formula & symmetry & case & functional & remark & result \\
\hline
CaLa$_{2}$SnO$_{6}$ & P2$_{1}$/c & - & ML-DFT-r2SCAN & - & effective mass of electrons 0.9 m0 \\
SiO$_{2}$ & P2$_{1}$2$_{1}$2$_{1}$ & hydrogen interstitial (H$_\text{i}$) & an ML model of the study of a defect (r2SCAN, against HSE06's band edges) & further charges may be stable & defect formation energy (DFE) with E$_{F}$ at the center of the band gap, under defect-favoring growth conditions 1.8 eV \\
amorphous Ge40As22S21Te17 & - & - & an ML model of a learned potential & - & mass density ρ$_{m}$ 4.5 g/cm³ \\
TiTa$_{2}$O$_{7}$ & C2/c & - & ML-r2SCAN+rVV10 & - & estimated bandgap energy 2.9 eV \\
P6$_{3}$/mmc V$_{2}$AlC (0001)/I$\bar{4}$2m Cu$_{2}$CdGeSe$_{4}$ (103) Schottky contact & - & - & ML-r2SCAN+rVV10 with HSE06 band edges & this method failed a lab check & Φ$_{Bn}$ 0.2 eV \\
Cu$_{6}$LaWS$_{8}$ & P$\bar{4}$m2 & - & ML-DFT-r2SCAN & - & modulus of rigidity (G) 24 GPa \\
HfMo$_{2}$/ZnO (000$\bar{1}$) interface & - & - & ML-r2SCAN with HSE06 band edges & this method failed a lab check & Φ$_{Bn}$ 0.1 eV \\
NaMo$_{3}$Te$_{3}$ & P6$_{3}$/m & - & ML-r2SCAN+rVV10 & - & formation energy -0.5 eV/atom \\
W & - & Rh at infinite dilution & ML-DFT-r2SCAN & - & solution energy E$_{sol}$ (elemental solute reference) 1.0 eV \\
TiZn3 on AlGaN2(0001) & - & - & ML-r2SCAN with HSE06 band edges & this method failed a lab check & Φ$_{Bn}$ 1.1 eV \\
Mo$_{3}$Te$_{2}$Se$_{4}$ & P$\bar{6}$m2 & - & ML-r2SCANh & without LO-TO splitting & top zone-centre optical mode 350 cm-1 \\
LiInSe2 & P-4m2 & (001) surface & ML-r2SCAN+rVV10 & - & E$_{vac}$ − E$_{VBM}$ 5.1 eV \\
FeBi2O4Cl & P4/mmm & (001) surface & ML-DFT-r2SCAN & - & E$_{vac}$ − E$_{VBM}$ 6.8 eV \\
C$_{26}$H$_{29}$NO$_{6}$ & P1 & - & ML-DFT-HSE06 & - & estimated bandgap energy 4.0 eV \\
Ti (0001) coating on PdCoO$_{2}$ (01$\bar{1}$1) & - & - & ML-r2SCAN+rVV10 & this method failed a lab check & work of separation 5.5 J/m² \\
P42/mnm MgF2(101) on P3221 SiO2(10-10) & - & - & ML-r2SCAN+rVV10 with HSE06 band edges & - & valence band offset (MgF$_{2}$ relative to SiO$_{2}$) -1.1 eV \\